Calculated results with some random noise added

approximate HSE06 hybrid DFT run on monoclinic HfO2 (P2_1/c), oxygen divacancy (VO–VO) (remark: at or just beyond a band edge in HSE06) finished: (4-/3-) level relative to the valence band maximum = 6.58 eV